{"formula": "Mg2Zn3In", "sg": "Cm", "xc": "ML-DFT-r2SCAN", "Drude plasma energy ħΩ_p [eV]": 6.55}
{"formula": "Y2Ni4CuGe3", "sg": "C2/m", "xc": "ML-DFT-r2SCAN", "Drude plasma energy ħΩ_p [eV]": 3.91}
{"formula": "Sc3NbP4", "sg": "P6_3/mmc", "case": "(10-10)-oriented surface", "xc": "ML-DFT-r2SCAN", "work function [eV]": 4.19}
{"formula": "Li3Sr(CO3)(PO4)", "sg": "P2_1", "xc": "ML-DFT-HSE06", "high-frequency dielectric constant": 2.45}